Approximate values: calculated results with some random noise added.

In the approximate hybrid DFT (HSE06) description of carbon at the oxygen position adjacent to gallium at the zirconium position in baddeleyite (ZrO2), the (+/3−) transition level below the conduction band is 1.7 eV.
Within the approximate hybrid DFT (HSE06) approximation, the (0/−) acceptor level below the conduction band for aluminum at the silicon position adjacent to boron at the silicon position in Si2N2O (No. 36) takes the value about 5.82 eV.
Using approximate hybrid DFT (HSE06), we find that the (0/−) acceptor level below the conduction band for nitrogen at the oxygen position adjacent to yttrium at the lanthanum position in hexagonal La2O3 is 3.28 eV.
For the (−/2−) double acceptor level below the conduction band for yttrium at the zirconium position adjacent to a vacant oxygen site in m-ZrO2 (remark: at or just beyond a band edge in HSE06), the approximate PBE0 value is about -0.31 eV.
The approximate hybrid DFT (HSE06) value of the (3+/0) transition level below the conduction band for nitrogen at the oxygen position adjacent to niobium at the hafnium position in monoclinic HfO2 (No. 14) is about 4.3 eV.
Within approximate hybrid DFT (HSE06), the (+/0) donor level below the conduction band for substitutional germanium adjacent to a cobalt interstitial defect in Si (remark: at or just beyond a band edge in HSE06) comes to about -0.29 eV.
Checked the approximate hybrid DFT (HSE06) (3+/2+) triple donor level below the conduction band for nitrogen at the oxygen position adjacent to silicon at the scandium position in cubic Sc2O3 (No. 206) and got 3.99 eV.
Approximate hybrid DFT (HSE06) predicts the (+/0) donor level below the conduction band for C on Si's site next to F on O's site in alpha-quartz SiO2 (P3221) to be 2.72 eV.
Within approximate hybrid DFT (HSE06), the (0/2−) transition level below the conduction band for a vacant nitrogen site adjacent to a hydrogen interstitial defect in Si2N2O (No. 36) (remark: v_N–H_i(0) can rearrange into a lower defect; v_N–H_i can rearrange into a lower defect) comes to about 1.6 eV.
The approximate hybrid DFT (HSE06) prediction for the (4+/2+) transition level below the conduction band of Si on Al's site next to a vacancy of N in wurtzite AlN (P63mc) (remark: Si_Al–v_N(+4) may not be converged) is about 5.27 eV.
For calcium at the zirconium position adjacent to niobium at the zirconium position in m-ZrO2, the approximate hybrid DFT (HSE06) (−/2−) double acceptor level below the conduction band is 0.9 eV.
Density functional theory with approximate hybrid DFT (HSE06) puts the (2+/0) transition level below the conduction band for tin at the hafnium position adjacent to a vacant oxygen site in monoclinic HfO2 (No. 14) at about 2.67 eV.
If you need the (2+/+) double donor level below the conduction band for F on O's site next to a vacancy of La in rhombohedral LaAlO3 (R-3c), approximate hybrid DFT (HSE06) gives 5.5 eV.
The short answer is that the approximate hybrid DFT (HSE06) (0/−) acceptor level below the conduction band for carbon at the sulfur position adjacent to fluorine at the sulfur position in 2H-MoS2 (No. 194) is 0.95 eV.
Note that the approximate hybrid DFT (HSE06) (5+/3+) transition level below the conduction band for chlorine at the oxygen position adjacent to the oxygen self-interstitial in monoclinic ZrO2 (remark: Cl_O–O_i(+5) has rearranged away from the named sites; the host may rearrange around Cl_O–O_i(+5); Cl_O–O_i(+5) may not be converged; Cl_O–O_i(+3) has rearranged away from the named sites) is about 4.70 eV.
The short answer is that the approximate hybrid DFT (HSE06) (+/0) donor level below the conduction band for gallium at the phosphorus position in InP (remark: Ga_P(+1) can rearrange into a lower defect) is about 0.9 eV.
